Approximate values: calculated results with some random noise added.

If you need the shift of the electron barrier for the Si0.5Ge0.5/amorphous Ni0.50(Si,Ge)0.50 interface (sample 3) with In in place of Si at site 2 of layer 4 (neighboring atoms: 2 Ge and 2 Si), approximate r2SCAN (VASP, relaxed, spin orbit: False) gives 0.18 eV.
This section concerns the cobalt–vacancy pair moving on the titanium sublattice in C54 TiSi2 (remark: The search reached its limit of time before it had tried every likely hop, so a lower path is likelier than usual), whose top of the highest hop in which the guest moves in approximate r²SCAN is 3.51 eV.
Evaluating the binding energy (positive if they attract) (Si_Hf(0) + Si_Hf(0) → Si_Hf–Si_Hf(0)) for Si on Hf's site next to Si on Hf's site in HfZrO4 (Pc, an ordered alloy) with approximate HSE06 gives 1.19 eV.
The approximate r2SCAN+rVV10 functional places the work of separation for tetragonal TaO2 (100) deposited on tetragonal LaOCl (001) (remark: this method failed a lab check: work of separation) at 0.52 J/m².
The binding energy (positive if they attract) (Al_Y(0) + Ge_Y(-3) → Al_Y–Ge_Y(-3)) that approximate PBE0 assigns to Al on Y's site next to Ge on Y's site in cubic Y2O3 (Ia-3) (remark: some electrons of Al_Y–Ge_Y(-3) may be the host's own; some electrons of Ge_Y(-3) may be the host's own) is about 0.9 eV.
For reference, the approximate r2SCAN+rVV10 with HSE06 band edges valence offset (film less substrate) for a rhombohedral In5Cl9 (01-12)/trigonal Sm2O2S (01-11) heterostructure (remark: 4f levels left out) is -1.56 eV.
With the approximate HSE06 functional, the migration barrier (in all three dimensions) for the selenium–vacancy pair moving on the arsenic sublattice in GaAs (-2 charge state) works out to about 3.5 eV.
For the fluorine–vacancy pair moving on the oxygen sublattice in bixbyite Sc2O3 (+3 charge state) (remark: The guest and the vacancy have formal charges of one sign, so they may repel, and be kept together only by the definition), the top of the highest hop in which the guest moves expected from approximate r²SCAN is 1.23 eV.
System: substitutional carbon on the nitrogen site neighboring substitutional titanium on the silicon site in β-Si3N4; functional: approximate r²SCAN; lowest energy found relative to the nearest pair (charge -1, 3.38 Å apart): about -0.21 eV.
